Formula & Space group & Functional & Shear modulus [GPa] \\
\hline
Hf$_{7}$Y$_{2}$Ca$_{3}$B$_{3}$N$_{6}$F$_{3}$ & P4/nmm & ML-r2SCAN & 106 \\
GaMgCuSe$_{3}$ & Cm & ML-r2SCAN+rVV10 & 23.8 \\
V$_{4}$Se$_{3}$S$_{3}$ & Amm2 & ML-r2SCAN+rVV10 & 50 \\
Cu$_{2}$CdTh$_{2}$Te$_{4}$Br$_{8}$ & C2/m & ML-r2SCAN+rVV10 & 9.4 \\